Compound; Symmetry; System; Functional; Result
AlHgSBr; #156; -; ML-r²SCAN+rVV10 shifted to the HSE06 gap; E_onset (direct absorption, α = 10/μm) 3.4 eV
Au4CuZnMgY; #79; -; ML-DFT-r2SCAN; inverse volume compressibility 103 GPa
Mg4Rh; C2/m; -; ML-DFT-r2SCAN; interband imaginary permittivity ε″ at 0.75 eV 47
SnZr; #51; -; ML-DFT-r2SCAN; second-order elastic constant C66 45 GPa
NaAlAs; C2/m; -; ML-r²SCAN+rVV10 shifted to the HSE06 gap; Δn(589 nm) 0.5
Dy3Zn12Re2Si2Pt12; #1; -; ML-DFT-r2SCAN; interband imaginary permittivity ε″ at 5 eV 7.9
Ru2Ni3Ga3Sc8; #12; -; ML-DFT-r2SCAN; K/G 2.1
LiAlNi2Ge2Pt3; P-62m; -; ML-DFT-r2SCAN; interband imaginary permittivity ε″ at 3 eV 13
RaBeO2; P3121; neutral Ra vacancy, Ra-rich; ML-DFT-r2SCAN; change in total magnetic moment 1.9 μ_B
ZnRhMg; #74; -; ML-DFT-r2SCAN; A^U 0.7
Ga0.1875In0.8125P/Ga0.5In0.5As interface (substrate: InP(110)); -; -; ML-HSE06 with spin–orbit coupling; estimated energy gap of In0.5Ga0.5As 0.64 eV
Ag6Pd6Sr; #71; -; ML-DFT-r2SCAN; absorptance averaged over the solar spectrum in the opaque limit 38 %